| compound | space group | system | theory | remark | result |
|---|---|---|---|---|---|
| Mg3CaO4 | No. 47 | at 300 K | ML-r2SCAN | - | isotopically pure lattice thermal conductivity 12 W/(m K) |
| TiAl(101) on Na2O(111) (antifluorite structure) | - | - | ML-r2SCAN+rVV10 | this method failed a lab check | work of separation 0.5 J/m² |
| Cu2CdSnTe3S | No. 8 | substitutional P on the S site, in the growth that favours it most | ML-r2SCAN+rVV10 with HSE06 band edges | further charges may be stable | formation energy with Fermi level in mid gap 0.9 eV |
| BaCoGa2 | No. 63 | neutral Co-site vacancy, Co-rich | ML-r2SCAN | - | formation energy 0.3 eV |